Source of all values: a machine-learned model estimating the named method's output, not calculations or measurements. Some random noise has been added.

Note on a substitutional sulfur atom at the interface of Si(110) with an overlayer of Sc3In (remark: an idealized interface): segregation energy (dopant energy at the best interface site minus that inside the semiconductor) with estimated r2SCAN is -2.96 eV.
Estimated r2SCAN puts the segregation energy (best interface site versus semiconductor bulk, negative values favour pile-up) for zinc on the Ge sublattice at the interface of W on Ge(100) (remark: an idealized interface) at -0.7 eV.
Q: What is the estimated r2SCAN minimum segregation energy (interface minus semiconductor interior, at the most favourable site) for AuZn on Ge(100) with the P_Ge substitutional defect at the interface (remark: an idealized interface)? A: -0.7 eV.
With the estimated r2SCAN functional, the interface segregation energy for aluminum on a host lattice site in the interfacial region of a-Zr0.6Tm0.4O1.54N0.17/Si(100) (remark: an idealized interface; a learned potential made the glass) works out to about 0.1 eV.
Based on estimated r2SCAN, the best-site segregation energy (interface minus semiconductor interior) for a single zinc interstitial at the junction of a-Sc0.6La0.4O1.5 and Si(100) (remark: an idealized interface; a learned potential made the glass) is estimated at -2.86 eV.
